Rough figures, taken from calculations and perturbed at random.

As for the complex formed by B on the N site and B on the N site in h-boron nitride, the (+/0) level relative to the valence band maximum with approximate HSE06 comes out at 1.1 eV.
Our approximate HSE06 estimate of the interface segregation energy with respect to a bulk-like site in GaAs for the Al0.5Ga0.5As/GaAs(001) heterojunction with an interfacial Cu interstitial (1.56 × 10¹⁴ atoms per square centimeter) is -0.2 eV.
If you need the segregation energy from bulk Si for Si0.5Ge0.5 on (111) Si with Mg substitution for either Ge or Si at the interface (1.95 × 10¹⁴ atoms per square centimeter) (remark: the alloy is an ordered stand-in), approximate r2SCAN gives -0.4 eV.
Note that the approximate r²SCAN+rVV10 with HSE06 band edges hole barrier from XeF4 into MgWO4 for the XeF4(11-1)/MgWO4(11-1) interface is about -1.34 eV.
For the energy barrier for three-dimensional migration for the La–vacancy pair moving on the In sublattice in indium phosphide (InP) (-3 charge state) (remark: The r2SCAN search in 216 sites also met a path whose top is at only about 1.9 eV), the approximate HSE06 value is 2.35 eV.
The approximate r2SCAN number for the upper bound to the energy barrier for 2D migration in the (1 0 0) plane of Ga migration by the vacancy mechanism in Al2O3 (C2/m, θ-phase, on Al's site, paired with a vacancy of Al, charge -3) is 2.93 eV.
Next is Al for Si in plane 4 (site 3, with 4 Si as neighbours) at a contact of amorphous Ti0.50Si0.50 on Si, wide sample 3, where approximate r²SCAN (Ansatz, unrelaxed, k points: 3) puts the electron Schottky barrier shift Δφ_Bn at about 0.37 eV.
The metastable (0/−) level relative to the valence band maximum for the complex formed by a Ge-for-La substitution and an Y-for-La substitution in A-type lanthanum oxide (remark: Ge_La–Y_La(-1) has rearranged away from the named sites; the host may rearrange around Ge_La–Y_La(-1)), according to approximate r2SCAN, is about 1.78 eV.
[approximate r2SCAN] The highest transition-state energy among solute hops for the N–vacancy pair moving on the O sublattice in rhombohedral lithium tantalate (+1 charge state) is 1.64 eV.
With approximate r²SCAN+rVV10, the unrelaxed separation energy per unit area for VN(100)/monolayer WSSe (S side down) is about 1.15 J m-2.
The predicted E_b (neutral pair from neutral constituents, energy cost of separating the pair) for O on Se's site next to interstitial H in 2H-WSe2 (P63/mmc), using approximate HSE06, is about 0.11 eV.
For a Σ5(210) grain boundary in Cu with its roomy atom taken out, in a 2-fold cell, approximate r2SCAN gives the GB segregation energy E_seg per defect as -0.24 eV.
The electron barrier from CaSnO3 into LaScO3 that approximate dielectric-dependent hybrid+SOC assigns to CaSnO3/LaScO3 on LaScO3(001) (remark: this method failed a lab check: barrier for electrons) is about 2.16 eV.
We consider a bilayer with arsenene on top of MoSi2N4 (remark: this method failed a lab check: barrier for holes), for which the approximate r²SCAN+rVV10 with HSE06 band edges hole barrier from MoSi2N4 into arsenene is about -0.33 eV.
The approximate HSE06 result for the energy barrier for three-dimensional migration of Au_i migration in garnet YAG (+1 charge state) is 0.90 eV.
Q: What is the approximate HSE06+SOC hole barrier from GaAs into Al0.875Ga0.125P0.875Sb0.125 for the GaAs/Al0.875Ga0.125P0.875Sb0.125 heterojunction, coherently strained to (001)-oriented GaAs? A: about 0.5 eV.
Result for Si on Ga's site next to interstitial H in zinc-blende GaP (F-43m), approximate r2SCAN level, E_b ((Si_Ga–H_i)^{0} from Si_Ga^{+} + H_i^{-}, energy cost of separating the pair): 1.28 eV.
The predicted GB segregation energy E_seg per defect for a (11-21) grain boundary in Ru with interstitial S at sites 1 and 2 and substitutional S at the loose site, using approximate r2SCAN, is -2.0 eV.
